These calculated values have been blurred a little, so none is exact

Crystal  System  Theory  Remark  Result
bixbyite In2O3  Zn on In's site next to a vacancy of O  approximate HSE06  the host may rearrange around Zn_In(+1)  binding energy (positive if they attract) (Fermi level at the host's own trapped hole's level) 0.05 eV
hexagonal GaN  first-neighbour pair formed by a single Ga interstitial and the Ca_Ga substitutional defect  approximate HSE06  -  neutral binding energy 3.83 eV